Estimated by a model fitted to DFT

Calculations on Pm3̄m TiIr₃ (110)/R3̄m B₁₃C₂ (011̄2) with ML-estimated r2SCAN+rVV10 yield an interface separation energy of 4.95 J/m2.
With ML-estimated r2SCAN+rVV10, we obtain for Pm3̄m LuMg (110)/P6₃/mmc Ti₃SiC₂ (101̄2) an interface separation energy of 3.06 J/m2.
Calculations on Fm-3m Xe(111) on Fm-3m ScN(100) with ML-estimated r2SCAN+rVV10 yield an interface separation energy of 0.2 J/m2.
Calculations on P-6m2 MoP(0001) on P6/mmm AlB2(10-11) with ML-estimated r2SCAN+rVV10 yield an interface separation energy of 4.86 J/m2.
With ML-estimated r2SCAN+rVV10, we obtain for Mg (0001) on WB (110) (α-MoB structure) (remark: this method has passed no lab check, and failed one on pairs that react) a work of interfacial separation per unit area of 2.45 J/m2.
With ML-estimated r2SCAN+rVV10, we obtain for Fm3̄m Ni (110)/Cmc2₁ Gd₃GaO₆ (110) (remark: this method failed a lab check: work of separation) an interface separation energy of 1.56 J/m2.
Calculations on Fd-3m LaMg2(111) on Pm-3m MgAg(100) with ML-estimated r2SCAN+rVV10 yield an interface separation energy of 2.05 J/m2.
With ML-estimated r2SCAN+rVV10, we obtain for P6/mmm NbB2(10-11) on C2/m Ga2O3(100) (remark: this method failed a lab check: work of separation) an interface separation energy of 0.8 J/m2.
With ML-estimated r2SCAN+rVV10, we obtain for Fm3̄m Mg₂Si (110)/Pa3̄ SrN₂O₆ (110) an interface separation energy of 1.56 J/m2.
Calculations on Fm-3m GeTe(100) on P41212 TeO2(101) with ML-estimated r2SCAN+rVV10 yield an interface separation energy of 0.39 J/m2.
With ML-estimated r2SCAN+rVV10, we obtain for I4̄2d CuInSe₂ (103)/I4̄2d CuAlSe₂ (103) an interface separation energy of 1.32 J/m2.
Calculations on P6₃/mmc Er (101̄1)/Cmcm SrSn (010) with ML-estimated r2SCAN+rVV10 yield an interface separation energy of 1.22 J/m2.
With ML-estimated r2SCAN+rVV10, we obtain for Cmcm SnSe (010)/Pn3̄m Ag₂O (100) an interface separation energy of 1.37 J/m2.
With ML-estimated r2SCAN+rVV10, we obtain for Fm-3m CoSi2(111) on Pnma Co2Si(001) an interface separation energy of 3.47 J/m2.
Calculations on Fm-3m LaH2(111) on I-42d CuGaSe2(101) with ML-estimated r2SCAN+rVV10 (remark: this method failed a lab check: work of separation) yield an interface separation energy of 1.67 J/m2.
With ML-estimated r2SCAN+rVV10, we obtain for Fm-3m Au(111) on Fd-3m HfMo2(110) an interface separation energy of 4.15 J/m2.